Machine-learning estimates for possibly hypothetical materials (not first-principles results).

Compound	Method	Remark	Modulus of elasticity in tension [GPa]
non-crystalline Al11Te53S36	ML-r2SCAN+rVV10	a learned potential made the glass	20.7
non-crystalline (SnO2)0.38(ZnO)0.354(In2O3)0.165(Ga2O3)0.101	ML-r2SCAN+rVV10	a learned potential made the glass	112